Estimates for ideal, clean interfaces

## tetragonal Nb₅Si₃(100) on cubic GdSb(100)
ML-estimated r2SCAN+rVV10 results
work of separation: 2.5 J/m²

## orthorhombic Cs₂P₃(001) on monoclinic ZnWO₄(010)
ML-estimated r2SCAN+rVV10 results
work of separation: 0.3 J/m²

## Nb(110)/molybdenum disilicide-structured WSi₂(110) interface
ML-estimated r2SCAN+rVV10 results
remark: this method has passed no lab check, and failed one on pairs that react
work of separation: 4.7 J/m²

## Cmmm Nb5B6(010) on Pm-3m LaSn3(110)
ML-estimated r2SCAN+rVV10 results
work of separation: 3.1 J/m²

## trigonal La₂O₂Se(01-11) on tetragonal Th₂N₂Te(102)
ML-estimated r2SCAN+rVV10 results
work of separation: 0.8 J/m²

## F-43m BeSe(100) on Fm-3m PbTe(100)
ML-estimated r2SCAN+rVV10 results
work of separation: 0.5 J/m²

## orthorhombic KAuO₂(011) on orthorhombic SrY₂O₄(100)
ML-estimated r2SCAN+rVV10 results
work of separation: 0.7 J/m²

## Be(0001)/In₂O₃(0001) (corundum type) interface
ML-estimated r2SCAN+rVV10 results
remark: this method failed a lab check: a work of adhesion's change between two substrates
work of separation: 1.4 J/m²

## cubic Ag(110) on tetragonal AlInAs₂(112) [zincblende (110)]
ML-estimated r2SCAN+rVV10 results
remark: this method failed a lab check: work of separation
work of separation: 1.2 J/m²

## hexagonal CdS(10-10) on orthorhombic Cs₂S(101)
ML-estimated r2SCAN+rVV10 results
work of separation: 0.5 J/m²

## monoclinic Bi₂O₃(010) on tetragonal CuGaS₂(101)
ML-estimated r2SCAN+rVV10 results
work of separation: 0.4 J/m²

## hexagonal WB₂(0001) on tetragonal FePt(101)
ML-estimated r2SCAN+rVV10 results
work of separation: 5 J/m²

## hexagonal NdGa₂(0001) on tetragonal Cu₂CdSiTe₄(110)
ML-estimated r2SCAN+rVV10 results
remark: this method failed a lab check: work of separation
work of separation: 1.9 J/m²

## Pm-3m MgAg(111) on R-3 In6WO12(0001)
ML-estimated r2SCAN+rVV10 results
remark: this method failed a lab check: work of separation
work of separation: 1.6 J/m²

## hexagonal PdTe(10-10) on cubic BaNbO₃(100)
ML-estimated r2SCAN+rVV10 results
work of separation: 1.2 J/m²

## orthorhombic Fe₃Al₂Si₄(010) on tetragonal NbPd₃(101)
ML-estimated r2SCAN+rVV10 results
work of separation: 4.4 J/m²